Estimates, from a fitted model

For each compound: ML-estimated highest phonon frequency ω_max [cm⁻¹]; ML-estimated polycrystalline bulk modulus [gigapascals]; ML-estimated hardness [HV]
Fe₅.₆₄Ni₃.₃₆S₈ is 384 85 293
Na8Li16N2Cl2O2 is 546 22.2 111
TlTaSi3O9 is 1187 67 734
Mg0.25Be0.75Se is 530 74 369
Al₁₃Tl₃Se₂₁ is 446 27.6 222
Zr₁.₀₁₀₄Hf₀.₀₀₉₇Si₀.₉₇₀₉As₀.₀₀₀₄P₀.₀₀₆₉O₄ is 1007 231 1800
K₂Fe₉P₆CO₂₇ is 1313 91 639
Rb₂ZrBr₆ is 232 13.1 70
Sr₂GaPO₆ is 963 167 1176
LiAg₃(MoO₃)₂ is 764 121 443
Li2Sm2Ti3O10 is 851 140 771
ZnSe0.66O0.34 is 441 84 255
Eu₂CaTiO₅ is 628 123 811
Eu₂MoS₆ is 421 49.2 272
K₄Ta₅CdIO₁₅ is 894 109 667
Mg₂As₁.₃P₀.₇O₇ is 1164 108 684